Estimates, from a fitted model

# ML-estimated bandgap [eV]; ML-estimated formation enthalpy [eV atom⁻¹]
Cr2Hg0.96Te0.04Se4 = 0.69, -0.60
Sr0.09Pb0.91Se = 0.39, -0.62
Rb0.99Cs0.01BiS2 = 1.33, -0.8
Zn0.98Ga0.01P0.02Se0.99 = 2.60, -0.8
CaMn2N2 = 1.24, -0.79
Ni0.92In0.08O = 3.54, -1.3
rhombohedral CsFeSe2 (R-3m) = 0.97, -0.9
rhombohedral RuSO (R3m) = 1.46, -1.0
AlDy3Se6 = 2.20, -1.8
Mg0.97KMn0.03As = 1.18, -0.78
K2BaSiS4 = 4.23, -1.7
Cs3NaRu2O9 = 1.24, -1.4
AgBi0.95Al0.05Se1.6S0.2Te0.2 = 0.60, -0.29
Sr2Ho4GeS10 = 2.70, -2.1
tetragonal WBr4O (I4) = 1.89, -1.0
KEuSiSe0.05S3.95 = 1.72, -1.5
Cu2GeSe2.25O0.75 = 1.22, -0.48
SnSO = 2.41, -1.2
Pb0.93Ag0.07Se = 0.32, -0.48
NaAlIn2Te5 = 1.60, -0.59
Co0.8SeHg0.2 = 0.57, -0.31
Cd0.8Zn0.2Te0.96Se0.04 = 1.58, -0.52
HoAlS3 = 3.14, -1.8
FeAlO5P0.9Nb0.1 = 3.37, -2.6
HLaSe = 2.16, -1.7
Al0.05Ga0.95As = 1.48, -0.42
BaSiSe3 = 2.83, -1.4
K5GeAs3 = 1.08, -0.54
CsTbCdS3 = 3.16, -1.7
cubic Ca0.52Zn0.48O (Fm-3m) = 4.38, -2.5
trigonal BaCaMn0.04Fe3.96O8 (P-31m) = 2.44, -2.2
RbSm2CuS3.9Se0.1 = 1.87, -1.9